{"compound": "non-crystalline Al0.58La0.22Si0.11Sc0.09O1.555", "method": "an ML model of a learned potential", "ρ [g/cm³]": 3.86}